film of P-4m2 AlGaAs2(001) [zincblende (100)] on P-62m SrP(10-10) / ML-r²SCAN+rVV10 (remark: this method failed a lab check) / work of separation 1.23 J/m²
Cd in Ti at 400 K / ML-r²SCAN / free energy of segregation to grain boundaries -0.26 eV
Pd3K2S4 (space group Fmmm) / ML-r²SCAN / electronic permittivity by r2SCAN 6.40
NbLi3S4 (space group P-43m), niobium on the lithium site / ML-HSE (remark: further charges may be stable) / transition level above valence band (0/-1) 3.53 eV
ZnInGaS4 (space group P21/m), (100) surface, from the bulk band edges / ML-r²SCAN / ionization potential 6.84 eV
VTaSi2As2 (space group P4mm) / ML-HSE / predicted band gap 0.00 eV
interface between Cu(111) and Si-terminated W5Si3-structured W5Si3(110) / ML-r²SCAN+rVV10 (remark: this method failed a lab check) / work of separation 3.04 J/m²
P (space group P63/mmc), dilute In solute / ML-r²SCAN+rVV10 / heat of solution from its element 0.98 eV
interface between Ni(001) and cubic perovskite-structured KTaO3(110) / ML-r²SCAN+rVV10 with HSE06 band edges / electron barrier -0.17 eV
amorphous As31Ge17Te28Se24 / ML-r²SCAN+rVV10 (remark: a learned potential made the glass) / density 4.87 g/cm³
C9H13N3O4 (space group P-1) / ML-HSEsol (remark: without LO-TO splitting) / highest zone-center phonon 3407 cm-1
PbZnIn4Al4F30 (space group P-1) / ML-r²SCAN+rVV10 / shear modulus 37.0 GPa
Dy2MgS4 (space group Fd-3m), S vacancy / ML-DD-RSH-CAM (remark: further charges may be stable; 4f levels left out) / transition level above valence band (+1/0) 3.06 eV
amorphous Sb55Al23Ta22 oxide / an ML model of a learned potential / density 4.81 g/cm³
Si/amorphous Hf0.6Ta0.4O2.2 interface / ML-r²SCAN with hybrid band edges (remark: a learned potential made the glass; this method failed a lab check) / electron barrier 1.02 eV
Rh6IrCr (space group P4/mmm), neutral missing chromium atom, Cr-rich conditions / ML-r²SCAN / formation energy 2.56 eV
BiBaO4 (space group C2/c), v_Ba migration, ion charge: 2, path: the easiest / ML-HSE06 on a learned potential's paths / migration barrier 1.09 eV
Si0.35Mg0.3Sc0.23Ti0.12O1.585 glass / ML-r²SCAN (remark: a learned potential made the glass) / predicted gap with tail states 3.41 eV
CuIn3P2Te2 (space group P-4m2), Nd on In's site, in the growth that favours it most / ML-r²SCAN+rVV10 with HSE06 band edges (remark: further charges may be stable) / formation energy with Fermi level in mid gap 1.79 eV
amorphous Hf54Zr28La18 oxide / ML-r²SCAN with HSE06's shift (remark: a learned potential made the glass; this method failed a lab check) / predicted Tauc gap 5.32 eV
Cs3LiP2O7 (space group C2221), (001) surface, from the bulk band edges / ML-r²SCAN / ionization potential 4.85 eV
Si0.81Ge0.19O2 glass / ML-r²SCAN (remark: a learned potential made the glass) / static dielectric constant 4.09
Zr5GaSb3 (space group P63/mcm), neutral Ga vacancy, Ga-rich / ML-r²SCAN / formation energy 1.62 eV
interface between CuZn(110) and MnP-structured PdSi(111) / ML-r²SCAN+rVV10 (remark: this method failed a lab check) / work of separation 2.56 J/m²